Surrogate-model predictions

{"formula": "I4/mmm WSi2(110) on P6/mmm YB2(10-10)", "xc": "estimated r2SCAN+rVV10", "ideal work of separation [J m-2]": 4.59}
{"formula": "YB-ended YB2(11−21) (aluminium diboride type) with a NiAl(110) overlayer", "xc": "estimated r2SCAN+rVV10", "remark": "this method has passed no lab check, and failed one on pairs that react", "ideal work of separation [J m-2]": 2.84}
{"formula": "Fm-3m Al(111) on Cmcm YGe(111)", "xc": "estimated r2SCAN+rVV10", "ideal work of separation [J m-2]": 1.62}
{"formula": "ZrN(001) (rock salt type) with an Os(0001) overlayer", "xc": "estimated r2SCAN+rVV10", "remark": "this method has passed no lab check, and failed one on pairs that react", "ideal work of separation [J m-2]": 3.22}
{"formula": "WP2(010) [Cmc2_1] on a Sr2NI(10-11) [R-3m] substrate", "xc": "estimated r2SCAN+rVV10", "remark": "this method failed a lab check: work of separation", "ideal work of separation [J m-2]": 0.74}
{"formula": "Gd3GaO6(110) [Cmc2_1] on a CsAuCl3(112) [I4/mmm] substrate", "xc": "estimated r2SCAN+rVV10", "ideal work of separation [J m-2]": 1}
{"formula": "CoS2(100) [Pa-3] on a LaCd(100) [Pm-3m] substrate", "xc": "estimated r2SCAN+rVV10", "ideal work of separation [J m-2]": 5.17}
{"formula": "Co2FeAl(110) [Fm-3m] on a Bi2O2Te(112) [I4/mmm] substrate", "xc": "estimated r2SCAN+rVV10", "remark": "this method failed a lab check: work of separation", "ideal work of separation [J m-2]": 1.49}